Cu2BeO4 in I41/amd; ML-r²SCAN+U; compression modulus: 127 GPa
melt-quenched amorphous (La2O3)0.386(Al2O3)0.368(PbO)0.246; ML-r2SCAN meta-GGA (remark: a learned potential made the glass); static dielectric constant: 18